# Approximate values from a learned model for possibly hypothetical materials

Crystal, Symmetry, System, Functional, Remark, (0/+1) charge transition level above the VBM [eV]
Au₃Y₃Sb₄, "I4̄3d, cubic", Er on the Au site (ErAu), ML-r²SCAN with HSE06 band edges, further charges may be stable; 4f levels left out, 0.82
Ca₅Si₂N₆, "C2/m, monoclinic", P on the N site (PN), ML-HSE06, further charges may be stable, 0.50
CdCu₂SiTeSe₃, "Cm, monoclinic", Bi on the Cu site (BiCu), ML-HSE06, further charges may be stable, 1.05
Cu3P4S3Br3, Pnma, interstitial H, ML-HSE06, further charges may be stable, 0.68
AlFeF₆, "R3̄, rhombohedral", F vacancy (VF), ML-r²SCAN with HSE06 band edges, further charges may be stable, 4.49
Mg2V2O7, C2/c, interstitial O, ML-HSE06, further charges may be stable, 1.59
AIS, "I4̄2d, tetragonal", H in an interstitial position (Hᵢ), ML-r²SCAN with HSE06 band edges, further charges may be stable, 1.45
CdZnGe2P4, I-4, In on Cd's site, ML-r²SCAN with HSE06 band edges, further charges may be stable, 1.81
defect chalcopyrite Al₂HgTe₄, -, Te-on-Hg antisite defect (TeHg), ML-DD-RSH-CAM, further charges may be stable, 0.60
tetragonal magnesium orthotitanate, -, H in an interstitial position (Hᵢ), ML-r²SCAN with HSE06 band edges, further charges may be stable, 4.11
magnesium dititanate, "Cmcm, orthorhombic", H in an interstitial position (Hᵢ), ML-DD-RSH-CAM, further charges may be stable, 4.63
CoAgS₂, "R3̄m, rhombohedral", S vacancy (VS), ML-HSE06, further charges may be stable, 0.62
Sr₂BN₂F, "Pnma, orthorhombic", B-on-N antisite defect (BN), ML-r²SCAN with HSE06 band edges, further charges may be stable, 0.82
Ca6GaN5, P63/mcm, P on N's site, ML-HSE06, further charges may be stable, 0.57
indium(III) arsenide, "F4̄3m, cubic", Ni on the In site (NiIn), ML-r²SCAN+rVV10 with HSE06 band edges, further charges may be stable, 0.01
Ag2CdSiSe2S2, Fmm2, Si vacancy, ML-r²SCAN+rVV10 with HSE06 band edges, further charges may be stable, 0.63
AuK2P, #63, Dy substitutional on Au, ML-HSE06, further charges may be stable; 4f levels left out, 0.86
Na₂Mg₂S₃O₁₂, "Pbcn, orthorhombic", O interstitial (Oᵢ), ML-r²SCAN with HSE06 band edges, further charges may be stable, 1.59
GaInBa₂O₅, "Imma, orthorhombic", O vacancy (VO), ML-HSE06, further charges may be stable, 2.25
AlBeGeN₃, "Cmc2₁, orthorhombic", Al-on-Ge antisite defect (AlGe), ML-r²SCAN with HSE06 band edges, further charges may be stable, 0.10
CdNa₂K₂SbAs, "R3m, rhombohedral", La on the K site (LaK), ML-r²SCAN with HSE06 band edges, further charges may be stable, 1.00
Nb₂PS₁₀, "P2₁2₁2, orthorhombic", N on the S site (NS), ML-HSE06, further charges may be stable, 0.19
Cd₃Ti₂Cs₄Te₇O₂, "Fdd2, orthorhombic", Tb on the Cd site (TbCd), ML-r²SCAN+rVV10 with HSE06 band edges, further charges may be stable; 4f levels left out, 1.65
Mg3ZnO4, Cm, F on O's site, ML-r²SCAN with HSE06 band edges, further charges may be stable, 4.17
IrY₃O₆, "R3̄, rhombohedral", Y interstitial (Yᵢ), ML-r²SCAN with HSE06 band edges, further charges may be stable, 1.06
K₃OI, "Pm3̄m, cubic", C on the O site (CO), ML-r²SCAN+rVV10 with HSE06 band edges, further charges may be stable, 1.59
PrBO3, Pnma, Ca on Pr's site, ML-r²SCAN with HSE06 band edges, further charges may be stable; 4f levels left out, 0.63
Ti₅Pb₅O₁₄, "P1, triclinic", F on the O site (FO), ML-HSE06, further charges may be stable, 0.91
CsZnN, P4/nmm, Zn on Cs's site, ML-r²SCAN+rVV10 with HSE06 band edges, further charges may be stable, 1.01
MgMoO4·H2O, P-1, Fe on Mg's site, ML-r²SCAN with HSE06 band edges, further charges may be stable, 3.30
MgSr₂Ge₂O₇, "P4̄2₁m, tetragonal", Sb on the Ge site (SbGe), ML-HSE06, further charges may be stable, 3.52
PbHfO4, I41/a, Pb vacancy, ML-r²SCAN with HSE06 band edges, further charges may be stable, 1.79